Machine-learning estimates, not calculations

## monoclinic HfO2, V_O-N_i pair
ML-estimated HSE06 results
remark: shallow levels aren't counted
position of the -1/-3 level above the VBM: 5.23 eV